Estimated by a model fitted to DFT

formula & space group & system & method & migration barrier [eV] \\
\hline
InP & F-43m & C migration by the vacancy mechanism, zinc-blende, on P's site, paired with a vacancy of P, charge -2 & ML-predicted r2SCAN & 2.17 \\